Machine-learning estimates, not calculations

Formula & Space group & Case & Method & Remark & Result \\
\hline
cubic Y2O3 & Ia-3 & Sr on Y's site next to Zn on Y's site & ML-estimated HSE06 hybrid DFT & shallow levels aren't counted & (0/-) level relative to the valence band maximum 1.28 eV \\
AlN (aluminum nitride) & - & substitutional Si on the N site neighboring a N vacancy & ML-predicted HSE06 hybrid DFT & shallow levels aren't counted & (2+/+) level relative to the valence band maximum 1.81 eV \\
Si (silicon) & - & substitutional Pd neighboring interstitial O & ML-estimated HSE06 hybrid DFT & shallow levels aren't counted & (+/0) level relative to the valence band maximum 0.14 eV \\
4H-silicon carbide & - & substitutional Cl on the C site neighboring substitutional N on the C site & surrogate HSE06 hybrid DFT & shallow levels aren't counted & (3+/2+) level relative to the valence band maximum 1.57 eV \\
bixbyite indium(III) oxide & Ia3̄, No. 206 & substitutional Cl on the O site neighboring substitutional Fe on the In site & ML-estimated HSE06 hybrid DFT & shallow levels aren't counted & (+/0) level relative to the valence band maximum 1.83 eV \\
Si2N2O & Cmc21 & Lu on Si's site next to Mo on Si's site & ML-predicted HSE06 hybrid DFT & shallow levels aren't counted & (2+/+) level relative to the valence band maximum 0.18 eV \\
polar orthorhombic hafnia & Pca2₁, No. 29 & substitutional S on the O site neighboring interstitial Li & surrogate HSE06 hybrid DFT & shallow levels aren't counted & (-/2-) level relative to the valence band maximum 5.85 eV \\
ZrSiO4 & I41/amd & La on Si's site next to S on O's site & surrogate HSE06 hybrid DFT & shallow levels aren't counted & (4+/3+) level relative to the valence band maximum 0.38 eV \\
monoclinic ordered Hf₀.₅Zr₀.₅O₂ & Pc, No. 7 & substitutional B on the Zr site neighboring substitutional La on the Zr site, ordered alloy structure & ML-predicted HSE06 hybrid DFT & shallow levels aren't counted & (0/2-) level relative to the valence band maximum 1.46 eV \\
cubic boron nitride & - & substitutional Be on the B site neighboring substitutional Zn on the B site & surrogate HSE06 hybrid DFT & shallow levels aren't counted & (-/2-) level relative to the valence band maximum 2.1 eV \\
rutile SnO2 & P42/mnm & Ga on O's site next to Li on Sn's site & ML-predicted HSE06 hybrid DFT & shallow levels aren't counted & (2+/+) level relative to the valence band maximum 1.76 eV \\
CuAu-I ordered In₀.₅Ga₀.₅As & - & As-on-In antisite defect neighboring substitutional Zr on the In site, ordered alloy structure & estimated HSE06 hybrid DFT & shallow levels aren't counted & (3+/2+) level relative to the valence band maximum 0.01 eV \\
sapphire (aluminum oxide) & - & substitutional S on the O site neighboring substitutional Zn on the Al site & surrogate HSE06 hybrid DFT & shallow levels aren't counted & (3+/+) level relative to the valence band maximum 1.39 eV \\
InP (indium(III) phosphide) & - & substitutional O on the P site neighboring interstitial Cl & estimated HSE06 hybrid DFT & shallow levels aren't counted & (2+/0) level relative to the valence band maximum 0.31 eV \\
anatase titania & - & substitutional Mg on the Ti site neighboring interstitial Be & surrogate HSE06 hybrid DFT & shallow levels aren't counted & (2+/0) level relative to the valence band maximum 0.93 eV \\
zinc-blende ZnS & F4̄3m, No. 216 & substitutional F on the S site neighboring interstitial C & surrogate HSE06 hybrid DFT & shallow levels aren't counted & (0/-) level relative to the valence band maximum 1.95 eV \\
GaAs (gallium(III) arsenide) & - & substitutional B on the Ga site neighboring interstitial N & surrogate HSE06 hybrid DFT & shallow levels aren't counted & (0/-) level relative to the valence band maximum 0.64 eV \\
monoclinic ZrO2 & P21/c & vacancy of O next to interstitial C & ML-estimated HSE06 hybrid DFT & shallow levels aren't counted & (-/2-) level relative to the valence band maximum 4.86 eV \\
alpha-quartz germania & P3₁21, No. 152 & substitutional I on the O site neighboring substitutional Na on the Ge site & surrogate HSE06 hybrid DFT & shallow levels aren't counted & (2+/+) level relative to the valence band maximum 1.21 eV \\
beta-Ga2O3 & C2/m & N on O's site next to interstitial O & ML-HSE06 hybrid DFT & shallow levels aren't counted & (-/3-) level relative to the valence band maximum 3.88 eV \\
cubic diamond (carbon) & - & substitutional B neighboring substitutional Pt & estimated HSE06 hybrid DFT & shallow levels aren't counted & (-/2-) level relative to the valence band maximum 4.45 eV \\
low quartz (silicon dioxide) & - & substitutional Lu on the Si site neighboring an O vacancy & ML-estimated HSE06 hybrid DFT & shallow levels aren't counted & (+/-) level relative to the valence band maximum 4.44 eV \\
GaN (gallium(III) nitride) & - & Ga self-interstitial neighboring interstitial H & ML-HSE06 hybrid DFT & shallow levels aren't counted & (4+/2+) level relative to the valence band maximum 0.91 eV \\
bromellite (beryllia) & - & substitutional B on the Be site neighboring substitutional Zr on the Be site & ML-estimated HSE06 hybrid DFT & shallow levels aren't counted & (3+/2+) level relative to the valence band maximum 5.12 eV \\